# Surrogate-model predictions (not calculations)

the amorphous SiO2/HfO2 interface modified by an oxide layer of 50 at.% La and 50 at.% Pm on a cation basis was studied in ML-r2SCAN meta-GGA (remark: a learned potential made the glass; this method failed a lab check; the HfO2 is largely crystalline), where its Vth change equals -0.608 V. La9Si6Sb6Pd6Ru2 (No. 139) was studied in ML-r2SCAN meta-GGA, where its bulk resistivity at room temperature equals 72 μΩ cm. The (2 0 -1) surface of yttrium(III) oxide (No. 12) (from the bulk band edges) was studied in ML-r2SCAN meta-GGA, where its VBM depth below vacuum equals 6.59 eV. Within ML-HSE06 with spin–orbit coupling, CdMgSe (31.25% Cd)/MgSeTe (25% Te), pseudomorphic on MgS0.3125Se0.6875(001) (remark: this method failed a lab check) is found to have a valence-band offset (Cd0.3125Mg0.6875Se minus MgSe0.75Te0.25) of -0.39 eV. The (3 3 1) surface of CaPdOs2 (No. 225) was studied in ML-DFT (PBEsol), where its E_vac − EF equals 3.30 eV. The (41-50) surface of Gd3Cu4 (No. 148) was studied in ML-r2SCAN+rVV10, where its E_vac − EF equals 3.24 eV. the amorphous SiO2/HfO2 interface modified by an oxide layer of 75 at.% Lu and 25 at.% Ca on a cation basis was studied in ML-r2SCAN meta-GGA (remark: a learned potential made the glass; this method failed a lab check; the HfO2 is largely crystalline), where its Vth change equals -0.420 V. melt-quenched amorphous ScSiAlON (16.9 at.% Sc, 15.8 at.% Si, 6.7 at.% Al, 47.9 at.% O and 12.7 at.% N) was studied in ML-HSE06 hybrid DFT (remark: a learned potential made the glass), where its estimated Eg (with band tails) equals 4.35 eV. Within ML-r2SCAN+rVV10, orthorhombic AuSn4(010) on top of orthorhombic strontium stannate (001) (remark: this method failed a lab check) is found to have a work of separation W_sep of 0.99 J m-2. SrHf0.75Sn0.25O3/Ba0.5Sr0.5ZrO3, pseudomorphic on Ba0.5Pb0.5TiO3(001) was studied in an ML model of a dielectric-dependent hybrid with spin–orbit coupling (remark: this method failed a lab check), where its valence-band offset (SrHf0.75Sn0.25O3 minus Ba0.5Sr0.5ZrO3) equals -0.12 eV. Within ML-r2SCAN meta-GGA, Ag9InS6 (No. 1) is found to have a me* of 0.174 m_0. bilayer PbPS3F was studied in ML-r2SCAN+rVV10 (remark: this method failed a lab check), where its ideal work of separation equals 0.305 J m-2.